These calculated values have been blurred a little, so none is exact.

Within the approximate r²SCAN+rVV10 with HSE06 band edges approximation, the band offset VBM(bottom layer) − VBM(top layer) for 1L-MoSe2/1L-SiH (remark: this method failed a lab check: barrier for holes) takes the value 0.08 eV.
For the band offset VBM(bottom layer) − VBM(top layer) for 1L-MoSi2N4/1L-GeS (remark: this method failed a lab check: barrier for holes), the approximate r²SCAN+rVV10 with HSE06 band edges value is about 1.0 eV.
This section concerns 1L-GeBi2Te4/1L-WSi2N4 (remark: this method failed a lab check: barrier for holes), whose band offset VBM(bottom layer) − VBM(top layer) in approximate r²SCAN+rVV10 with HSE06 band edges is 0.01 eV.
For reference, the approximate r²SCAN+rVV10 with HSE06 band edges band offset VBM(bottom layer) − VBM(top layer) for PbBi2Te4 on BiTeBr (remark: this method failed a lab check: barrier for holes) is -1.31 eV.
Checked the approximate r²SCAN+rVV10 with HSE06 band edges band offset VBM(bottom layer) − VBM(top layer) for 1L-WTe2/1L-HfS2 (remark: unreliable, as it has next to no gap; this method failed a lab check: barrier for holes) and got about -2.62 eV.
The approximate r²SCAN+rVV10 with HSE06 band edges functional places the band offset VBM(bottom layer) − VBM(top layer) for 1L-PtTeS/1L-ZrS2 (remark: this method failed a lab check: barrier for holes) at about -0.44 eV.
Using approximate r²SCAN+rVV10 with HSE06 band edges, we find that the band offset VBM(bottom layer) − VBM(top layer) for 1L-PtSSe/1L-HfS2 (remark: this method failed a lab check: barrier for holes) is -0.83 eV.
The predicted band offset VBM(bottom layer) − VBM(top layer) for 1L-MoSTe/1L-WTeSe (remark: this method failed a lab check: barrier for holes), using approximate r²SCAN+rVV10 with HSE06 band edges, is about -0.82 eV.
For 1L-BN/1L-Mo0.5W0.5S2 (remark: this method failed a lab check: barrier for holes), the approximate r²SCAN+rVV10 with HSE06 band edges band offset VBM(bottom layer) − VBM(top layer) is about 0.68 eV.
Question: For 1L-Sb2Te2Se/1L-HfSe2 (remark: this method failed a lab check: barrier for holes), what is the band offset VBM(bottom layer) − VBM(top layer) in approximate r²SCAN+rVV10 with HSE06 band edges? Answer: -0.5 eV.
The approximate r²SCAN+rVV10 with HSE06 band edges band offset VBM(bottom layer) − VBM(top layer) for 1L-WSeS/1L-ZrSe3 (remark: this method failed a lab check: barrier for holes) is about 0.4 eV.
If approximate r²SCAN+rVV10 with HSE06 band edges is used for 1L-In2Se3-tet/1L-In2Se3-oct (remark: unreliable, as it has next to no gap; this method failed a lab check: barrier for holes), the resulting band offset VBM(bottom layer) − VBM(top layer) is about -1.2 eV.
Checked the approximate r²SCAN+rVV10 with HSE06 band edges band offset VBM(bottom layer) − VBM(top layer) for 1L-ZrSSe/1L-In2Se3-up (remark: this method failed a lab check: barrier for holes) and got about -0.9 eV.
The approximate r²SCAN+rVV10 with HSE06 band edges value of the band offset VBM(bottom layer) − VBM(top layer) for PdSe2 on In2Se3-oct (remark: this method failed a lab check: barrier for holes) is -0.86 eV.
Checked the approximate r²SCAN+rVV10 with HSE06 band edges band offset VBM(bottom layer) − VBM(top layer) for PtSSe on Mo0.75W0.25Te2 (remark: this method failed a lab check: barrier for holes) and got about 1.13 eV.
Estimated band offset VBM(bottom layer) − VBM(top layer) for Mo0.5W0.5Se2 on HfSe2 (remark: this method failed a lab check: barrier for holes) (approximate r²SCAN+rVV10 with HSE06 band edges): 0.4 eV.
In approximate r²SCAN+rVV10 with HSE06 band edges, the band offset VBM(bottom layer) − VBM(top layer) associated with 1L-Bi2Te2S/1L-SnS2 (remark: this method failed a lab check: barrier for holes) is -1.74 eV.
In this work, the band offset VBM(bottom layer) − VBM(top layer) for 1L-Mo0.5W0.5Te2/1L-PtSeS (remark: this method failed a lab check: barrier for holes) at the approximate r²SCAN+rVV10 with HSE06 band edges level is about -1.40 eV.
